Estimates, from a fitted model

For each compound: ML-estimated band gap energy [eV]; ML-estimated energy of formation [eV/atom]; ML-estimated volume per atom [Å³/atom]; ML-estimated thermal conductivity [W m⁻¹ K⁻¹]; ML-estimated Debye temperature [K]
ZnCr<sub>0.15</sub>Sn<sub>0.85</sub>P<sub>2</sub> (I-42d): 1.24 -0.28 22 5.3 346
Nb<sub>6</sub>K<sub>8</sub>O<sub>19</sub>: 3.81 -2.7 15.5 2.1 388
Mn<sub>2</sub>O<sub>4</sub>Tm: 1.46 -2.8 11.7 3.0 430
Fe<sub>8</sub>Na<sub>2</sub>O<sub>13</sub>: 1.98 -1.7 11.0 5.9 505
Cr0.1AlPFe0.9O5: 3.55 -2.6 12.6 3.3 516
NbYMg<sub>2</sub>O<sub>6</sub>: 4.24 -3.3 11.4 3.3 568
Bi<sub>1.88</sub>In<sub>0.12</sub>Se<sub>3</sub>: 0.58 -0.32 28 0.72 170
Sr<sub>2</sub>GaNb<sub>0.48</sub>Ta<sub>0.52</sub>O<sub>6</sub>: 3.91 -3.1 12.3 3.0 439
Co0.8Al2.2O4: 3.99 -3.0 9.4 9 810
Na<sub>2</sub>Cd<sub>0.04</sub>Zn<sub>0.96</sub>HfSe<sub>4</sub>: 2.12 -1.3 24 0.8 205
BiAlSr<sub>2</sub>Se<sub>5</sub>: 1.90 -1.4 28 0.55 211
Fe<sub>2</sub>GeSe<sub>4</sub> (Pnma): 0.57 -0.39 22 1.9 228
GaGeAsSe: 1.19 -0.44 24 8 234
Bi<sub>2</sub>Tm<sub>4</sub>S<sub>9</sub>: 1.36 -1.6 23 0.9 247
FeAgS<sub>1.2</sub>Se<sub>0.8</sub>: 0.55 -0.35 22 2.4 203
Dy4Ti(TeO)4: 0.15 -2.6 21 1.6 226